These calculated values have been blurred a little, so none is exact

Crystal & Space group & Case & Functional & Ε(+1/0) referenced to the valence band edge [eV] \\
\hline
tungstenite (WS2) & P63/mmc & 1NN complex of Re on the W sublattice with a single S vacancy & approximate HSE06 & 0.14 \\